Estimated by a model fitted to DFT

W-ended WC (0001) (tungsten carbide type)–TiAl (101) interface | ML-r2SCAN+rVV10 (remark: this method has passed no lab check, and failed one on pairs that react) | separation work: 4.6 J/m^2
R3̄m PdCoO₂ (011̄2) deposited on P6̄m2 WC (101̄1) | ML-r2SCAN+rVV10 | ideal work of separation (W_sep): 3.2 J/m^2